These calculated values have been blurred a little, so none is exact.

Approximate HSE06 + SOC puts the conduction band offset ΔE_c (positive if lower in the first layer) for the In0.3125Al0.6875As0.375Sb0.625/AlAs1−xSbx (x = 0.875) interface on a (001) GaSb substrate at 0.36 eV.
Here the segregation energy from bulk In0.25Ga0.75As for tellurium substituted for arsenic at the interface of In0.25Ga0.75As grown on GaAs(001) (2D concentration of 1.56×10¹⁴ atoms per cm²) is given by approximate r2SCAN as -0.04 eV.
As for B migration by the vacancy mechanism in CoSi2 (Fm-3m, fluorite-type, on Si's site, paired with a vacancy of Si), the max. E_TS over solute jumps with approximate r2SCAN comes out at about 1.34 eV.
The approximate r²SCAN+rVV10 with HSE06 band edges data give the valence band offset ΔE_v (positive if lower in the substrate) for BeO(10-10)/RuP2(101) as about -3.49 eV.
Checked the approximate HSE06 pairing energy (Fermi energy at mid-gap, > 0 is attractive) for the N-W pair (N_O–W_In) in IGZO (InGaZnO4) (P2/m, ordered arrangement of the alloy atoms) (remark: W_In(+3) may not be converged) and got 1.2 eV.
Within approximate r2SCAN, the lowest energy found at a separation of 4.31 Å relative to the nearest-neighbor pair (charge state 0) for the Ca-vacancy pair (Ca_Zr–V_O) in baddeleyite (zirconia) comes to about 0.92 eV.
System: LaOI on In2Se3-tet; functional: approximate r²SCAN+rVV10 with HSE06 band edges; conduction band offset ΔE_c (positive if lower in the bottom layer): 1.5 eV.
For KHoS2(10-14)/PbS(110) (remark: 4f levels left out), the valence band offset ΔE_v (positive if lower in the substrate) expected from approximate r²SCAN+rVV10 with HSE06 band edges is -1.0 eV.
For CaGa2As2(11-20)/In4Te3(010), approximate r²SCAN+rVV10 with HSE06 band edges gives the conduction band offset ΔE_c (positive if lower in the substrate) as about 1.47 eV.
In the approximate HSE06 description of the Al-vacancy pair (Al_Sn–V_O) in cassiterite (tin dioxide), the pairing energy (neutral pair from neutral constituents, > 0 is attractive) is about 2.6 eV.
The ΔΦ_Bn for the Si/amorphous Co0.50Si0.50 interface (sample 2) with P in place of Si at site 1 of layer 1 (neighboring atoms: 1 Co and 3 Si), according to approximate r²SCAN (VASP, relaxed), is -0.15 eV.
For F on O's site next to a vacancy of O in monoclinic HfO2 (P21/c), the charge-state transition level (0/−) referenced to the VBM at the approximate r2SCAN level of theory is about 5.3 eV.
Going by approximate r2SCAN, the activation energy for diffusion (E_a) for Ta-vacancy-assisted migration of Ta-site Co in bcc tantalum (Im-3m) should be about 4.9 eV.
Using approximate HSE06, we find that the charge-state transition level (−/3−) under the CBM for the Al-Si pair (Al_Hf–Si_Hf) in ordered Hf0.5Zr0.5O2 (Pc, ordered arrangement of the alloy atoms) (remark: some electrons of Al_Hf–Si_Hf(-3) may be the host's own) is 0.72 eV.
For RuAl(110) on B-ended Ta2B(001) (CuAl2 structure) (remark: this method failed its lab check), approximate r²SCAN+rVV10 gives the interfacial work of separation as 4.21 J/m2.
Turning to F on C's site next to a vacancy of C in 4H-SiC (P63mc) (remark: at or just beyond a band edge in HSE06), the approximate HSE06 charge-state transition level (4+/3+) under the CBM amounts to about 2.99 eV.
The approximate HSE06 pairing energy (neutral pair from neutral constituents, > 0 is attractive) for the vacancy-H pair (V_Ga–H_i) in β-gallium oxide (C2/m) (remark: v_Ga–H_i can rearrange into a lower defect; v_Ga can rearrange into a lower defect) is about 4.92 eV.
Within the approximate r²SCAN with HSE06 band edges approximation, the p-type SBH for the Si(001)/ErSi interface, with segregated Ir (remark: this method failed its lab check; 4f levels left out) takes the value 0.12 eV.
